ML-HSE06 predicts that a-Te74Ge13As13 (remark: a learned potential made the glass) has an estimated energy gap excluding band tails of 1.27 eV. ML-r2SCAN+D3 gives a-Se67Ga19S11Ge3 (remark: a learned potential made the glass) an estimated energy gap excluding band tails of 1.35 eV. ML-r²SCAN gives a-Al0.63Si0.37O1.42N0.18 (remark: a learned potential made the glass) an estimated gap with tail states of 3.72 eV. ML-HSE06 gives a-Ge0.83Sr0.17O1.01N0.55 (remark: a learned potential made the glass) an estimated gap with tail states of 3.49 eV. ML-r²SCAN predicts that a-SiO2-La2O3-Ta2O5 (molar ratio 91.3:7.1:1.6) (remark: a learned potential made the glass) has an estimated gap with tail states of 4.49 eV. ML-HSE06 gives a-Te54As46 (remark: a learned potential made the glass) an estimated energy gap excluding band tails of 1.32 eV. ML-r²SCAN gives amorphous As39Sc28Al26Y7 oxynitride with 6% N (remark: a learned potential made the glass) an estimated gap with tail states of 3.45 eV. ML-r²SCAN gives amorphous Al59Si41 oxynitride with 36% N (remark: a learned potential made the glass) an estimated gap with tail states of 3.35 eV.